- F2Pt7O18 (P-1): ML-r2SCAN meta-GGA Poisson's ratio (μ) 0.271
- orthorhombic Ti₄Ta₃Al (#47): ML-r2SCAN meta-GGA Poisson's ratio (μ) 0.338
- monoclinic MoPt₂ (#10): ML-r2SCAN meta-GGA Poisson's ratio (μ) 0.309
- Hf5B4Ir (P4/mmm): ML-r2SCAN meta-GGA Poisson's ratio (μ) 0.252
- tetragonal SrMgSi₂P₄ (#82): ML-r2SCAN meta-GGA Poisson's ratio (μ) 0.304
- cubic Al₇O₂F₁₇ (#226): ML-r2SCAN meta-GGA Poisson's ratio (μ) 0.258
- tetragonal In₄VAl₃ (#123): ML-r2SCAN meta-GGA Poisson's ratio (μ) 0.307
- monoclinic Se₆PBr₁₇ (#5): ML-r2SCAN+U+rVV10 Poisson's ratio (μ) 0.289
- orthorhombic Sn₅AuBi₂ (#71): ML-r2SCAN meta-GGA Poisson's ratio (μ) 0.405
- MgAl2Se4 (P-42m): ML-r2SCAN+rVV10 Poisson's ratio (μ) 0.289
- orthorhombic Ta₆Mo₅Ir (#71): ML-r2SCAN meta-GGA Poisson's ratio (μ) 0.313
- triclinic BaSr₃Si₂O₈ (#2): ML-r2SCAN meta-GGA Poisson's ratio (μ) 0.278
- monoclinic VP₄O₁₂ (#4): ML-r2SCAN+U Poisson's ratio (μ) 0.190
- orthorhombic CaAu₄Ge₂ (#65): ML-r2SCAN meta-GGA Poisson's ratio (μ) 0.403
- tetragonal Sc₂AuAl (#123): ML-r2SCAN meta-GGA Poisson's ratio (μ) 0.307
- tetragonal CoMg₅ (#140): ML-r2SCAN meta-GGA Poisson's ratio (μ) 0.242
- orthorhombic V₅SiC₂ (#63): ML-r2SCAN meta-GGA Poisson's ratio (μ) 0.259
- triclinic Na₄LaC₄ClO₉ (#2): ML-r2SCAN meta-GGA Poisson's ratio (μ) 0.297
- monoclinic Ca₅Ag₄ (#12): ML-r2SCAN meta-GGA Poisson's ratio (μ) 0.340
- orthorhombic ZrRu₄Si (#65): ML-r2SCAN meta-GGA Poisson's ratio (μ) 0.319
- tetragonal TaPd₉Sn₂ (#123): ML-r2SCAN meta-GGA Poisson's ratio (μ) 0.324
- rhombohedral LaZn₃ (#166): ML-r2SCAN meta-GGA Poisson's ratio (μ) 0.331
- monoclinic Y₁₃Fe₂CoTe₂Mo₅ (#12): ML-r2SCAN meta-GGA Poisson's ratio (μ) 0.309
- tetragonal Y₃Al₄Zn₂Cu₉Bi₃ (#139): ML-r2SCAN meta-GGA Poisson's ratio (μ) 0.285